formula & space group & method & formation energy [eV atom⁻¹] \\
\hline
BeGa5GeInN8 & C2/m, no. 12 & ML-r²SCAN & -0.48 \\